At the ML-r2SCAN+U level, V$_{3}$GaSr$_{8}$O$_{16}$ in C2/m, No. 12 shows a largest atomic moment of 0.8 μB. At the ML-DFT (r2SCAN) level, HfTiRe in P-31m shows a resistivity times mean free path along worst axis of 15 ×10⁻¹⁶ Ω m². According to ML-r2SCAN+rVV10, amorphous La$_{11.6}$Si$_{10.4}$Mg$_{10}$Ti$_{6.6}$O$_{61.4}$ (remark: a learned potential made the glass) has a mean coordination of the cations of 5.5. At the ML-r2SCAN+rVV10 shifted to the HSE06 gap level, Hg$_{2}$Li$_{2}$Ba$_{5}$I$_{7}$Br$_{5}$ in P1, No. 1 shows an estimated onset above band gap of 0.15 eV.